# Learned estimates of DFT results for materials that may not exist (not first-principles results)

Tl in contact with BP(110) | ML-DFT (r2SCAN) | energy per unit interface area: 1.8 J/m^2
Ti₃Pd₅ in contact with N-terminated diamond(110) | ML-DFT (r2SCAN) | energy per unit interface area: 4.5 J/m^2
TiN on GaN(0001) | ML-DFT (r2SCAN) | energy per unit interface area: 1.1 J/m^2
ScGe in contact with Si(110), with Y segregated at the interface | ML-DFT (r2SCAN) | energy per unit interface area: 0.0 J/m^2
LaGa₂ in contact with β-Ga₂O₃(001) | ML-DFT (r2SCAN) | energy per unit interface area: -0.5 J/m^2
Ta5B6 on Si(110) | ML-DFT (r2SCAN) | energy per unit interface area: 1.4 J/m^2
Au₃In in contact with AlAs(001) | ML-DFT (r2SCAN) | energy per unit interface area: 0.4 J/m^2
Ti3Pt on CdS(000-1) | ML-DFT (r2SCAN) | energy per unit interface area: -0.9 J/m^2
TiSe on GaSb(001) | ML-DFT (r2SCAN) | energy per unit interface area: 0.7 J/m^2
NiAs in contact with Ge(001) | ML-DFT (r2SCAN) | energy per unit interface area: 0.8 J/m^2
NbH₂ in contact with InAlP₂(001) | ML-DFT (r2SCAN) | energy per unit interface area: 0.7 J/m^2
ZrPd₃ in contact with Ga₂AsP(001) | ML-DFT (r2SCAN) | energy per unit interface area: 1.0 J/m^2
Nb₄N₅ in contact with ZnSe(110) | ML-DFT (r2SCAN) | energy per unit interface area: 1.5 J/m^2
VRh in contact with CdS(000-1) | ML-DFT (r2SCAN) | energy per unit interface area: 0.2 J/m^2
TaAl₃ in contact with F-terminated diamond(110) | ML-DFT (r2SCAN) | energy per unit interface area: -3.4 J/m^2
PtBi₂ in contact with ZnO(0001) | ML-DFT (r2SCAN) | energy per unit interface area: 1.2 J/m^2
Nb₃Sb in contact with Ga₂AsSb(110) | ML-DFT (r2SCAN) | energy per unit interface area: 0.8 J/m^2
CoGa₃ in contact with Ge(111) | ML-DFT (r2SCAN) | energy per unit interface area: 0.8 J/m^2
TiAl in contact with GaSb(110) | ML-DFT (r2SCAN) | energy per unit interface area: 0.7 J/m^2
ErPt3 on Ge(110) | ML-DFT (r2SCAN) | energy per unit interface area: 0.2 J/m^2
HfC in contact with Ge(001) | ML-DFT (r2SCAN) | energy per unit interface area: 1.1 J/m^2
Li in contact with 4H-SiC(0001) | ML-DFT (r2SCAN) | energy per unit interface area: 1.2 J/m^2
V3Pd on 3C-SiC(110) | ML-DFT (r2SCAN) | energy per unit interface area: 1.8 J/m^2
Sc₃CoC₄ in contact with GaP(001) | ML-DFT (r2SCAN) | energy per unit interface area: -0.3 J/m^2
TiP in contact with c-BN(110) | ML-DFT (r2SCAN) | energy per unit interface area: 3.4 J/m^2
Ti₂Pd₃ in contact with InAs(001) | ML-DFT (r2SCAN) | energy per unit interface area: 0.3 J/m^2
NbPtSi on CdZnTe2(001) | ML-DFT (r2SCAN) | energy per unit interface area: 1.3 J/m^2
CrSi in contact with Si(001) | ML-DFT (r2SCAN) | energy per unit interface area: 1.8 J/m^2
Mn₃GaC in contact with Si(001) | ML-DFT (r2SCAN) | energy per unit interface area: 2.2 J/m^2
CuS2 on Ge(111) | ML-DFT (r2SCAN) | energy per unit interface area: -0.1 J/m^2
V3Ge on AlGaSb2(001) | ML-DFT (r2SCAN) | energy per unit interface area: 1.1 J/m^2
VNi₃ in contact with diamond(111) | ML-DFT (r2SCAN) | energy per unit interface area: 3.3 J/m^2